ML-r2SCAN gives GdMg<sub>2</sub>Al<sub>7</sub>PdAu<sub>9</sub> (space group Pmma) an E<sub>f</sub> of -0.59 eV per atom.